Surrogate-model predictions

## P63/mmc Ho(10-11) on Pnma NiSi(011)
surrogate r2SCAN+rVV10 results
work of separation: 3.68 J/m²

## P4/nmm TaMoN(001) on Pnma NaMgF3(101)
surrogate r2SCAN+rVV10 results
remark: this method failed a lab check: work of separation
work of separation: 0.78 J/m²

## CoGe (001)/Ba₂Nb₅O₉ (001) interface
surrogate r2SCAN+rVV10 results
work of separation: 2.01 J/m²

## P6/mmm YCu5(11-21) on Pm-3m FeNi3(111)
surrogate r2SCAN+rVV10 results
work of separation: 3.53 J/m²

## AgMg (110)/Ta₂C (011̄2) interface
surrogate r2SCAN+rVV10 results
remark: this method has passed no lab check, and failed one on pairs that react
work of separation: 2.41 J/m²

## Al₃Sc (111)/CaCO₃ (101̄4) interface
surrogate r2SCAN+rVV10 results
remark: this method failed a lab check: a work of adhesion's change between two substrates
work of separation: 0.71 J/m²

## MgF₂ (101)/t-HfO₂ (100) interface
surrogate r2SCAN+rVV10 results
work of separation: 1.27 J/m²

## Li (110)/PtCoO₂ (112̄0) interface
surrogate r2SCAN+rVV10 results
remark: this method has passed no lab check, and failed one on pairs that react
work of separation: 2.78 J/m²

## Li₂CeP₂ (101̄1)/RbF (100) interface
surrogate r2SCAN+rVV10 results
work of separation: 0.51 J/m²

## Ta₃AlC₂ (0001)/PtGe (101) interface
surrogate r2SCAN+rVV10 results
work of separation: 4.14 J/m²

## MoC (112̄0)/ThOTe (001) interface
surrogate r2SCAN+rVV10 results
remark: this method failed a lab check: work of separation
work of separation: 0.94 J/m²

## Os (0001)/MgSb₂O₆ (001) interface
surrogate r2SCAN+rVV10 results
remark: this method failed a lab check: work of separation
work of separation: 3.19 J/m²

## Im-3m W(111) on Fm-3m PtIn2(111)
surrogate r2SCAN+rVV10 results
work of separation: 3.94 J/m²

## NiSb (101̄0)/Ag₃AsS₄ (010) interface
surrogate r2SCAN+rVV10 results
remark: this method failed a lab check: work of separation
work of separation: 0.49 J/m²

## LaMg (100)/SrHfO₃ (101) interface
surrogate r2SCAN+rVV10 results
remark: this method failed a lab check: work of separation
work of separation: 2.28 J/m²

## TbAs (100)/Na₄OI₂ (001) interface
surrogate r2SCAN+rVV10 results
remark: this method failed a lab check: work of separation
work of separation: 0.31 J/m²

## Fm-3m Pb(111) on Cmcm CaTi2O4(010)
surrogate r2SCAN+rVV10 results
work of separation: 1.29 J/m²

## ScPt₃ (100)/HfB₂ (0001) interface
surrogate r2SCAN+rVV10 results
work of separation: 6.4 J/m²

## TaRu (110)/Ag₂O₃ (010) interface
surrogate r2SCAN+rVV10 results
remark: this method failed a lab check: work of separation
work of separation: 8.28 J/m²

## Au (110)/TaAs (001) interface
surrogate r2SCAN+rVV10 results
work of separation: 3.35 J/m²

## Pm-3m Ti3AlN(110) on Cmme Pb2OClF(010)
surrogate r2SCAN+rVV10 results
remark: this method failed a lab check: work of separation
work of separation: 1.4 J/m²

## Cu₂GeTe₃ (121)/ScRh₃ (111) interface
surrogate r2SCAN+rVV10 results
work of separation: 2.66 J/m²

## Nb₃Si₂ (110)/Ni₂Ge (100) interface
surrogate r2SCAN+rVV10 results
work of separation: 3.76 J/m²

## Pm-3m VTc(110) on Fm-3m Ag(110)
surrogate r2SCAN+rVV10 results
work of separation: 3.01 J/m²

## Na (110)/TaS₂ (0001) interface
surrogate r2SCAN+rVV10 results
work of separation: 1.77 J/m²

## InS (010)/Be₂C (111) interface
surrogate r2SCAN+rVV10 results
work of separation: 0.63 J/m²

## monoclinic ZrO₂ (110)/CdO (100) interface
surrogate r2SCAN+rVV10 results
work of separation: 1.38 J/m²

## VRh₃ (111)/YCu₅ (112̄1) interface
surrogate r2SCAN+rVV10 results
work of separation: 3.86 J/m²

## R-3m MoB2(10-14) on P63/mmc LaSeF(10-12)
surrogate r2SCAN+rVV10 results
remark: this method failed a lab check: work of separation
work of separation: 1.24 J/m²

## SrCaSi (100)/AlGaN₂ (010) [wurtzite (10-10)] interface
surrogate r2SCAN+rVV10 results
work of separation: 1.69 J/m²

## CeO₂ (111)/BiO₂ (111) interface
surrogate r2SCAN+rVV10 results
work of separation: 1.72 J/m²

## W₂B (001)/Ni₃N (0001) interface
surrogate r2SCAN+rVV10 results
work of separation: 5.59 J/m²